Neural-network predictions for known or invented materials (not first-principles results).

formula	theory	remark	Schottky barrier height for electrons [eV]
β-Ga2O3(100)/Y3Ge5 interface	ML-r2SCAN with HSE06 band edges	this method failed a lab check	0.2
SiGe(001)/Zr2Si interface	ML-r2SCAN with HSE06 band edges	this method failed a lab check	0.5
InGaAs2(001)/VCoSi interface	ML-r2SCAN with HSE06 band edges	this method failed a lab check	0.0
ZrMo2 on Ge(001)	ML-r2SCAN with HSE06 band edges	this method failed a lab check	0.4
Ge(001)/Sc5Sn3 interface	ML-r2SCAN with HSE06 band edges	this method failed a lab check	0.3
InAlAs2(001)/RhSi interface	ML-r2SCAN with HSE06 band edges	this method failed a lab check	0.6
HfZn2 on InP(001)	ML-r2SCAN with HSE06 band edges	this method failed a lab check	0.3
β-Ga2O3(100)/Rh interface	ML-r2SCAN with HSE06 band edges	this method failed a lab check	0.7